Machine-learning estimates, not calculations

compound & theory & remark & work of separation [J/m2] \\
\hline
C2/m Al2O3(100) on R-3m RbHoS2(0001) & ML-r²SCAN+rVV10 & - & 0.19 \\
film of TiAlN$_2$(001) [P4/mmm] [rock salt (100)] on tin dioxide (110) [P4$_2$/mnm] & ML-r²SCAN+rVV10 & this method failed a lab check: work of separation & 2.55 \\
film of Nb$_3$Se$_4$(11$\bar{2}$0) [P6$_3$/m] on platinum silicide (011) [Pnma] & ML-r²SCAN+rVV10 & - & 0.92 \\
film of erbium antimonide (100) [Fm$\bar{3}$m] on copper dialuminide (110) [I4/mcm] & ML-r²SCAN+rVV10 & - & 1.37 \\